VPt3 on AlGaAs2(110) was studied in ML-r2SCAN with HSE06 band edges (remark: this method failed a lab check), where its Schottky barrier height for electrons equals 0.90 eV.

rhombohedral GeTe(11-20) on a LuMg(110) substrate was studied in ML-r2SCAN+rVV10 (remark: this method failed a lab check), where its work per unit area to separate the interface into two free surfaces equals 2.22 J m-2.